Machine-learning estimates, not calculations

compound	symmetry	case	theory	result
Si (silicon)	-	substitutional Ag next to an interstitial Cr atom	ML-predicted HSE	pairing energy (positive = bound) for (Ag$_{\mathrm{Si}}$–Cr$_{\mathrm{i}}$)[-1] formed from Ag$_{\mathrm{Si}}$[-2] + Cr$_{\mathrm{i}}$[+1] 1.64 eV
4H-silicon carbide	-	diffusion of the W$_{\mathrm{C}}$-v$_{\mathrm{C}}$ complex, neutral charge state	ML-estimated HSE	migration barrier 4.93 eV
θ-alumina	No. 12	interstitial Cl atom next to an interstitial Na atom	ML-HSE	pairing energy (positive = bound) for neutral pair from neutral constituents 3.5 eV
monoclinic hafnium oxide	-	interstitial Pd (Pd$_{\mathrm{i}}$) diffusion, 3+ charge state	estimated r²SCAN	migration barrier 3.36 eV